Crystal	Functional	Remark	Result
amorphous Hf83Al9La8 oxide	ML-r2SCAN with HSE06's shift	a learned potential made the glass; this method failed a lab check	predicted E_g (Tauc) 5.5 eV
non-crystalline Si₀.₉₃Zr₀.₀₇O₀.₉₅₉N₀.₆₉₄	ML-r2SCAN	a learned potential made the glass	static dielectric constant 6.6